These calculated values have been blurred a little, so none is exact

approximate hybrid DFT (HSE06) gives an oxygen divacancy in tetragonal tin monoxide a pairing energy (isolated defects minus complex) for Fermi energy at the valence band edge of 0.24 eV.

approximate hybrid DFT (HSE06) gives the complex formed by an interstitial H atom and a Ti-for-Hf substitution in ordered Hf0.5Zr0.5O2 [Pc] (an ordered alloy) a donor level (+/0) below Ec of 2.09 eV.

approximate hybrid DFT (HSE06) gives the complex formed by substitutional Sb and substitutional Au in silicon a donor level (+/0) above Ev of 0.18 eV.

approximate hybrid DFT (HSE06) predicts that the complex formed by a Sc-for-Al substitution and a C-for-N substitution in aluminum nitride (remark: C_N–Sc_Al(+4) may not be converged) has a transition level (4+/3+) above Ev of 0.67 eV.

approximate DFT (r2SCAN) predicts that Ti migration by the interstitial mechanism in Si3N4 [P63/m] (β-phase, charge +2, unpaired electrons: 2) has a ΔEm ([0 0 1] direction) of 0.87 eV.

approximate hybrid DFT (HSE06) predicts that Sb on Sn's site next to Ta on Sn's site in rutile SnO2 [P42/mnm] (remark: at or just beyond a band edge in HSE06) has a transition level (2+/0) below Ec of -0.32 eV.

approximate hybrid DFT (HSE06) gives the complex formed by the O vacancy and a C-for-O substitution in ferroelectric orthorhombic hafnia (remark: the host may rearrange around C_O–v_O(+8); C_O–v_O(+8) may not be converged; the host may rearrange around C_O(+6); C_O(+6) may not be converged) a pairing energy (isolated defects minus complex) for C_{O}•••••• + V_{O}•• → (C_{O}–V_{O})•••••••• of -2.7 eV.

approximate DFT (r2SCAN) predicts that N diffusing interstitially in iridium has an Em (3D) of 2.56 eV.

approximate hybrid DFT (HSE06) predicts that Al on Ga's site next to Li on Zn's site in InGaZnO4 [P2/m] (an ordered alloy) has a pairing energy (isolated defects minus complex) for Al_{Ga}× + Li_{Zn}× → (Al_{Ga}–Li_{Zn})× of 0.13 eV.

approximate hybrid DFT (HSE06) gives the complex formed by a Hf-for-Al substitution and a C-for-O substitution in α-aluminum oxide a triple donor level (3+/2+) above Ev of 2.33 eV.

approximate hybrid DFT (HSE06) predicts that the complex formed by the O vacancy and a N-for-O substitution in rhombohedral LAO [R-3c] has an acceptor level (0/-) above Ev of 4.35 eV.

approximate hybrid DFT (HSE06) predicts that Mg on Si's site next to interstitial F in α-quartz SiO2 [P3221] (remark: Mg_Si–F_i(0) can rearrange into a lower defect; Mg_Si–F_i(-1) can rearrange into a lower defect; Mg_Si–F_i can rearrange into a lower defect) has an acceptor level (0/-) above Ev of 2 eV.

approximate hybrid DFT (HSE06) gives the complex formed by substitutional N and substitutional Be in cubic diamond (carbon) a pairing energy (isolated defects minus complex) for Be_{C}′ + N_{C}• → (Be_{C}–N_{C})× of 3.22 eV.

approximate hybrid DFT (HSE06) predicts that O on P's site next to O on P's site in zinc-blende GaP [F-43m] (remark: the host may rearrange around O_P–O_P(0)) has a pairing energy (isolated defects minus complex) for O_{P}× + O_{P}× → (O_{P}–O_{P})× of 1.54 eV.

approximate hybrid DFT (HSE06) predicts that the complex formed by an interstitial N atom and a Ti-for-Si substitution in 4H-silicon carbide (remark: Ti_Si–N_i can rearrange into a lower defect) has an acceptor level (0/-) above Ev of 1.13 eV.

approximate DFT (r2SCAN) gives Ti diffusing interstitially in indium(III) oxide [Ia-3] (bixbyite, q = +4) (remark: In r2SCAN a form with the displaced host atom further from the guest, or the host further rearranged, lies up to 0.2 eV below the lowest compact form) an Em (3D) of 1.02 eV.

approximate DFT (r2SCAN) gives migration of the F_{O}–V_{O} pair in scandia [Ia-3] (bixbyite, q = +1) (remark: At the highest saddle the closed shell isn't the lowest electronic state) an Em (3D) of 2.39 eV.

approximate hybrid DFT (HSE06) gives the complex formed by a Cl-for-Te substitution and a Cl-for-Te substitution in zinc telluride (remark: the host may rearrange around Cl_Te–Cl_Te(0); the host may rearrange around Cl_Te–Cl_Te(-2)) a transition level (0/2-) above Ev of 2.37 eV.

approximate DFT (r2SCAN) predicts that Zn diffusing interstitially in beryllium oxide [P63mc] (wurtzite, q = +2) has a (0 0 1) in-plane migration barrier of 0.98 eV.

approximate hybrid DFT (HSE06) predicts that the complex formed by a Si-for-Ga substitution and a Fe-for-Ga substitution in gallium nitride has a pairing energy (isolated defects minus complex) for Fe_{Ga}× + Si_{Ga}• → (Fe_{Ga}–Si_{Ga})• of 0.6 eV.

approximate DFT (r2SCAN) predicts that N diffusing interstitially in zinc selenide (q = 0, unpaired electrons: 1) has an Em (3D) of 1.43 eV.

approximate DFT (r2SCAN) gives Be diffusing interstitially in hafnium silicate [I41/amd] (zircon-type, q = +2) a ΔEm ([0 0 1] direction) of 0.26 eV.

approximate DFT (r2SCAN) predicts that migration of the S_{O}–V_{O} pair in zinc oxide (q = +2) has a (0 0 1) in-plane migration barrier of 1.46 eV.

approximate DFT (r2SCAN) gives B migration by the interstitial mechanism in Mo [Im-3m] (bcc) an Em (3D) of 0.96 eV.

approximate hybrid DFT (HSE06) predicts that N diffusing interstitially in magnesium oxide (q = -1) has an Em (3D) of 1.26 eV.

approximate hybrid DFT (HSE06) predicts that the complex formed by a Mg-for-Ti substitution and a F-for-O substitution in anatase titanium dioxide (remark: the host may rearrange around F_O–Mg_Ti(+1)) has a transition level (+/-) above Ev of 1.2 eV.

approximate DFT (r2SCAN) predicts that Si migration by the interstitial mechanism in GaSb [F-43m] (zinc-blende, charge 0) has an Em (3D) of 0.2 eV.

approximate hybrid DFT (HSE06) gives the complex formed by a Si-for-Ge substitution and a Si-for-Ge substitution in quartz-type germania a pairing energy (isolated defects minus complex) for neutral pair from neutral constituents of -0.86 eV.

approximate hybrid DFT (HSE06) gives the complex formed by a Zn-for-Ga substitution and a N-for-O substitution in monoclinic gallium(III) oxide (remark: N_O–Zn_Ga(+1) is lower with its parts further apart; N_O–Zn_Ga(+1) has rearranged away from the named sites; the host may rearrange around N_O–Zn_Ga(+1)) a donor level (+/0) above Ev of 2.07 eV.

approximate hybrid DFT (HSE06) gives interstitial O next to interstitial O in hexagonal La2O3 [P-3m1] a pairing energy (isolated defects minus complex) for neutral pair from neutral constituents of -0.61 eV.